In place of calculations or measurements, all entries below give a machine-learned model's estimate of what the named method would yield. Some random noise has been added.

The short answer is that the surrogate HSE06 Eb for neutral defects (> 0 is attractive) for interstitial Au next to interstitial Nb in zinc-blende SiGe (F-43m, an ordered alloy) is about 0.7 eV.
In the surrogate HSE06 description of Ru on Si's site next to interstitial Zr in diamond cubic Si (Fd-3m), the binding energy (positive if they attract) (between neutral defects) is 2.1 eV.
The predicted association energy (neutral defects, > 0 is attractive) for an iron interstitial next to a tantalum interstitial in zinc-blende Si₀.₅Ge₀.₅ (F4̄3m, ordered arrangement of the alloy atoms), using surrogate HSE06, is 1.2 eV.
System: Mg on a host lattice site at the Y3Si5 (AlB2 type with ordered vacancies)/SiGe (110) interface (remark: an idealized interface); functional: surrogate r2SCAN; interfacial dopant segregation energy: about -1.7 eV.
Our surrogate r2SCAN estimate of the best-site segregation energy for the Be-on-Si substitution where a-Al0.6Ti0.4O1.7 meets Si (100) (remark: an idealized interface; a learned potential made the glass) is about -0.5 eV.
Our surrogate HSE06 estimate of the Eb (> 0 is attractive) for neutral defects for the sodium–chlorine complex (Na_Si–Cl_i) in Si is 2.81 eV.
Checked the surrogate r2SCAN+rVV10 relaxed interfacial work of separation for Cr (110) bonded to Pd2Si (11-21) (Fe2P type) with H at an areal density of 8.5 nm^-2 in between (remark: this method has passed no lab check, and failed one on pairs that react) and got 2.53 J/m^2.
For reference, the surrogate HSE06 pair binding energy for neutral defects (positive if bound) for Mnᵢ-Zn_{Si} in zinc-blende SiGe (F-43m, chemically ordered alloy) is 1.9 eV.
Within surrogate r2SCAN, the segregation energy (final minus initial energy as the dopant leaves the semiconductor interior for the best interface site) for YIn3 on Si (100) with the Mo interstitial at the interface (remark: an idealized interface) comes to about -2.0 eV.
Surrogate HSE06 | the Ge–Fe complex (Ge_Zn–Feᵢ) in ZnSe | binding energy (positive if they attract) (between neutral defects) | 1.2 eV
Here the binding energy of the complex (neutral pair from neutral constituents, isolated defects minus complex) for the S–Ni complex (S_Si–Ni_Si) in Si is given by surrogate HSE06 as 2.3 eV.
For the work of separation (relaxed separated slabs minus the joined interface, per unit area, with the impurity on its preferred side) for In (101) bonded to MoC (10-11) (tungsten carbide type) with O at 0.67 monolayer coverage in between (remark: not checked against measurements), the surrogate r2SCAN value is about 0.8 J/m^2.
Within the surrogate r2SCAN approximation, the relaxed separation work (lower of the values for leaving the impurity on the film or on the substrate) for an overlayer of W (110) on C-terminated W2C (110) (ζ-Fe2N type) with 7.5e14 atoms/cm² of S at the buried interface (remark: not checked against measurements) takes the value about 0.55 J/m^2.
Based on surrogate r2SCAN+rVV10, the film-substrate work of separation (including relaxation, with the impurity remaining on the surface where it is more stable) for V (110) on Y2O3 (110) (bixbyite type) with N impurities at 3.8e14 cm⁻² where the two meet (remark: this method failed a lab check: a work of adhesion's change between two substrates) is estimated at 1.7 J/m^2.
